Surrogate-model predictions for possibly hypothetical materials (not calculations).

Calculations on the hexagonal Ti3Al(10-10)/tetragonal ZrO2(001) interface with ML-r2SCAN+rVV10 with HSE06 band edges (remark: this method failed a lab check) yield a barrier height ΦBn of 0.98 eV.